These calculated values have been blurred a little, so none is exact.

Applied to Os (0001) on an AlN (112̄0) substrate, approximate r2SCAN+rVV10 with HSE06 band edges gives the electron barrier height as about 2.53 eV.
Density functional theory with approximate r2SCAN puts the activation energy for diffusion (Ea) for V_Ni-mediated Al_Ni diffusion in fcc Ni (Fm3̄m) at 2.99 eV.
Going by approximate r2SCAN+rVV10, the unrelaxed separation energy per unit area for TaSe₂/1L-Sb₂Te₃ should be about 0.01 J/m^2.
At the approximate r2SCAN+rVV10 with HSE06 band edges level, the Ev(SnS₂) - Ev(Bi₂Te₃) for Bi2Te3 on SnS2 (remark: this method failed a lab check: barrier for holes) is about -2.0 eV.
Property: mean segregation energy ΔE_seg per point defect; system: a Σ5(210) boundary in Ir with co-segregated B (interstitial position 1) and Cl (open substitutional position); approximate r2SCAN value: -2.0 eV.
